Machine-learning estimates, not calculations

Calculations on Si interstitial with charge +4 in LiTaO3 (rhombohedral) with ML-estimated HSE06 yield a migration barrier of 2.53 eV.
With surrogate r2SCAN, we obtain for Mo on interstitial sites in the +3 charge state in InP (zinc-blende) a hopping barrier for long-range diffusion of 1.75 eV.
Calculations on O on interstitial sites in charge state -2 in SiC (3C) with estimated HSE06 yield a long-range migration barrier of 2.53 eV.
With ML-estimated r2SCAN, we obtain for diffusing Ge interstitials in the 0 charge state in BeO (wurtzite) a migration barrier of 0.95 eV.
Calculations on Ag on the N site paired with a N vacancy in rock-salt TiN with ML-predicted r2SCAN yield a rate-limiting migration barrier of 3.46 eV.
Calculations on the C_O–V_O complex with charge +2 in wurtzite ZnO with ML-predicted r2SCAN yield a migration enthalpy of 1.63 eV.
With ML-estimated r2SCAN, we obtain for vacancy-mediated As_O (V_O partner) [+1] in θ-Al2O3 a hopping barrier for long-range diffusion of 2.68 eV.
With estimated r2SCAN, we obtain for substitutional F on the Ta sublattice diffusing with a Ta vacancy in rock-salt TaC a hopping barrier for long-range diffusion of 4.95 eV.
With ML-predicted r2SCAN, we obtain for platinum hopping via vacancies in CoSi2 in Fm-3m (fluorite-type, on Si's site, paired with a vacancy of Si) an activation energy for migration of 1.88 eV.
With ML-HSE06, we obtain for bismuth migration by the interstitial mechanism in TiO2 in P42/mnm (rutile, charge +5) an energy barrier for diffusion (excluding formation) of 1.82 eV.
With surrogate HSE06, we obtain for N_i, q = -3 in garnet Y3Al5O12 a migration barrier of 1.52 eV.
With ML-predicted HSE06, we obtain for Y in interstitial configuration [+1] in C (diamond-cubic) a migration enthalpy of 2.61 eV.
With estimated r2SCAN, we obtain for Cl(Si) diffusing via V(Si) in NiSi2 (fluorite-type) a rate-limiting migration barrier of 1.57 eV.
With ML-estimated r2SCAN, we obtain for Fe_i in the +3 charge state in GaN (wurtzite) an energy barrier for diffusion (excluding formation) of 1.47 eV.
Calculations on Bi(i) [-1] in orthorhombic YF3 with ML-r2SCAN yield a long-range migration barrier of 0.83 eV.
With surrogate r2SCAN, we obtain for mobile interstitial Na in charge state +1 in ZrO2 in P42/nmc (tetragonal) a hopping barrier for long-range diffusion of 2.03 eV.